Calculated results with some random noise added

bixbyite In2O3, hafnium at an indium site paired with a fluorine atom at an interstitial site / approximate HSE06 (remark: Hf_In–F_i can rearrange into a lower defect; F_i can rearrange into a lower defect) / E_B (neutral) 2.34 eV
wurtzite GaN, Fe_Ga-Sc_Ga complex / approximate HSE06 / +1/0 charge-state transition energy above the VBM -0.08 eV
α-quartz SiO2 (P3221), C on O's site next to Sn on Si's site / approximate HSE06 / E_B (neutral) 0.38 eV
C, N_int in the 0 charge state, diamond-cubic, unpaired electrons: 1 / approximate HSE06 / hopping barrier for long-range diffusion (in all three dimensions) 1.53 eV
CoSi2 (Fm-3m), Ag_Co + V_Co complex, fluorite-type / approximate r2SCAN / kinetic barrier to long-range diffusion (in all three dimensions) 2.43 eV
monoclinic HfO2 (P21/c), first-neighbour pair formed by Lu on the Hf sublattice and the V_O defect / approximate HSE06 / binding energy (Fermi level at the host's own trapped hole's level) 0.37 eV
β-Si3N4, aluminum in place of one silicon atom paired with magnesium on the silicon site / approximate HSE06 / binding energy (positive if they attract) (Al_Si(-1) + Mg_Si(-2) → Al_Si–Mg_Si(-3)) -1.36 eV
rock-salt MgO, Li on Mg's site next to Na on Mg's site / approximate HSE06 / transition level above valence band (-1/-2) 0.88 eV
C-type Sc2O3, aluminum atom occupying a scandium site next to magnesium on the scandium site / approximate HSE06 / 0/-1 level relative to the VBM 0.87 eV
α-Al2O3, 1NN complex of the Cl_O substitutional defect with Ca at a site normally held by Al / approximate HSE06 / association energy for Ca_Al(-1) + Cl_O(+1) → Ca_Al–Cl_O(0) 0.77 eV
zinc-blende CdTe, nearest-neighbor pair of a missing Te atom and Ag substituting for Cd / approximate HSE06 / binding energy (positive if they attract) (Fermi level at mid-gap) 0.79 eV
sphalerite (ZnS), 1NN complex of Al occupying one Zn site with a vacancy left by a missing S atom / approximate HSE06 / +1/-1 level, VBM-referenced 2.61 eV
monoclinic ZrO2 (P21/c), one Sr atom in place of a host Zr atom in the first coordination shell of Ta occupying one Zr site / approximate HSE06 (remark: the host may rearrange around Sr_Zr–Ta_Zr(+1); the host may rearrange around Sr_Zr(0)) / binding energy (positive if they attract) (Sr_Zr(0) + Ta_Zr(+1) → Sr_Zr–Ta_Zr(+1)) 0.28 eV
4H-SiC (P63mc), Mg_Si-C_i complex / approximate HSE06 (remark: Mg_Si–C_i(+2) can rearrange into a lower defect; Mg_Si–C_i can rearrange into a lower defect) / association energy for Mg_Si(0) + C_i(+2) → Mg_Si–C_i(+2) 2.88 eV
HfZrO4 (Pc), vacancy on the Hf site next to a H atom at an interstitial site, an ordered alloy / approximate HSE06 (remark: v_Hf–H_i(-5) may not be converged; v_Hf can rearrange into a lower defect) / stabilization energy of the pair in v_Hf(-4) + H_i(-1) → v_Hf–H_i(-5) -0.53 eV
GaAs (F-43m), N in interstitial configuration [-1], zinc-blende / approximate HSE06 / migration barrier (in all three dimensions) 1.56 eV
SiGe, ordered as zinc blende (the real alloy is random), vacancy on the Ge site next to a H atom at an interstitial site / approximate HSE06 (remark: v_Ge–H_i(-1) can rearrange into a lower defect; v_Ge(-1) can rearrange into a lower defect) / binding energy for E_F pinned at mid-gap 2.26 eV
LiTaO3 (R3c), boron migration by the interstitial mechanism, rhombohedral, charge +3 / approximate r2SCAN / migration barrier (along [1 2 -1]) 1.04 eV
crystalline InGaZnO4, with Ga and Zn ordered in rows, complex of hafnium in place of one indium atom and tin on the indium site / approximate HSE06 / E_B (neutral) -0.64 eV
beta-Ga2O3 (C2/m), S at a site normally held by O and a single Be atom replacing Ga side by side / approximate HSE06 / binding energy (positive if they attract) (Be_Ga(-1) + S_O(0) → Be_Ga–S_O(-1)) 0.27 eV
BAs, vacancy-assisted Ga on B sites (with V_B) in the -3 charge state, zinc-blende / approximate HSE06 (remark: The r2SCAN search in 216 sites also met a path whose top is at only about 3.4 eV) / migration barrier (in all three dimensions) 4.05 eV
bixbyite Y2O3, nearest-neighbor pair of Si substituting for Y and Hf on the Y site / approximate HSE06 / transition level for 0/-1 relative to the VBM 5.39 eV
bulk 2H-WS2, N on the S site next to a N_S substitution / approximate HSE06 (remark: N_S–N_S(-1) has its parts in two layers) / binding energy associated with N_S(-1) + N_S(0) → N_S–N_S(-1) 0.08 eV
zinc-blende GaP (F-43m), Zn on Ga's site next to interstitial H / approximate HSE06 / fixed-charge binding energy (q = 0) 1.11 eV
ZB InP, Se on P's site next to Sn on In's site / approximate HSE06 / equilibrium binding energy at mid-gap -0.66 eV
anatase TiO2 (I41/amd), magnesium in place of one titanium atom paired with niobium substituting for titanium / approximate HSE06 (remark: the host may rearrange around Mg_Ti–Nb_Ti(+1)) / energy released by the reaction Mg_Ti(0) + Nb_Ti(+1) → Mg_Ti–Nb_Ti(+1) 0.21 eV
BN (F-43m), complex of C replacing a N atom and Mg in place of one B atom / approximate HSE06 / -1/-2 level relative to the VBM 4.2 eV
Ni (Fm-3m), vanadium migration by the vacancy mechanism, fcc, on Ni's site, paired with a vacancy of Ni / approximate r2SCAN / Em (3D) 1.56 eV
TiN, Mo_Ti with a neighbouring V_Ti, rock-salt / approximate r2SCAN (remark: The test that the top is a first-order saddle didn't settle) / migration barrier (in all three dimensions) 4.27 eV
A-La2O3, nearest-neighbor pair of a missing lanthanum atom and zirconium replacing a lanthanum atom / approximate HSE06 (remark: the host may rearrange around Zr_La–v_La(-4); Zr_La–v_La(-4) may not be converged) / -3/-4 level below the conduction band minimum 0.3 eV
In0.5Ga0.5As, with In and Ga in alternate (001) planes (the real alloy is mostly random), 1NN complex of the Si-on-In substitution with one Zn atom in place of a host Ga atom / approximate HSE06 / binding energy (attraction positive) for Si_In(+1) + Zn_Ga(-1) → Si_In–Zn_Ga(0) 0.22 eV
zinc-blende ZnTe, N substituting for Te immediately neighbouring the P_Te substitutional defect / approximate HSE06 / defect-pair binding energy for N_Te(-1) + P_Te(-1) → N_Te–P_Te(-2) -0.28 eV